crystal  theory  remark  ideal work of separation (W_sep) [J/m2]
PbBrF(001) (P4/nmm) with an InSb(100) (F-43m) overlayer  ML-r2SCAN+rVV10  this method failed a lab check  0.27
YPtSb(110) (F-43m) with a Pt(110) (Fm-3m) overlayer  ML-r2SCAN+rVV10  this method failed a lab check  3.54
LiCoO2(10-14) (R-3m) with a LaCuO2(01-12) (R-3m) overlayer  ML-r2SCAN+rVV10  this method failed a lab check  1.22
Fd-3m HfMo2(100) on I-42d CaGeN2(001)  ML-r2SCAN+rVV10  this method failed a lab check  4.38